crystal; space group; system; method; remark; trap level Et − Ev (0/-) [eV]
SiO2; P2_1/c, monoclinic; Al replacing Si (AlSi); ML-r2SCAN with HSE06 band edges; further charges may be stable; 2.37
Cu2CoGeTe4; I-42m, tetragonal; Cu on the Ge site (CuGe); ML-HSE; further charges may be stable; 0.10
ScBO3; R-3c, rhombohedral; N replacing O (NO); ML-HSE; further charges may be stable; 2.86
YCuHf2N4; Cmcm; Cu vacancy; ML-HSE; further charges may be stable; 0.02
BeSe; F-43m; Fe on Be's site; ML-r2SCAN with HSE06 band edges; further charges may be stable; 2.87
YAgTe2; P2_12_12_1, orthorhombic; Mg replacing Y (MgY); ML-r2SCAN with HSE06 band edges; further charges may be stable; 0.01
Hg2BeTe3; Cmc2_1, orthorhombic; Li replacing Hg (LiHg); ML-HSE; further charges may be stable; 0.01
In3GaAs4; P-43m, cubic; Mg replacing Ga (MgGa); ML-r2SCAN+rVV10 with HSE06 band edges; further charges may be stable; 0.02
CdSbP; C2, monoclinic; Ge replacing P (GeP); ML-HSE; further charges may be stable; 0.00
CdGaAsSe; R3m; Fe on Cd's site; ML-HSE; further charges may be stable; 1.39
InGa3O6; P-1; Zn on In's site; ML-r2SCAN with HSE06 band edges; further charges may be stable; 1.45
ZnSnAs2; P-4m2; Sn on Zn's site; ML-HSE; further charges may be stable; 1.00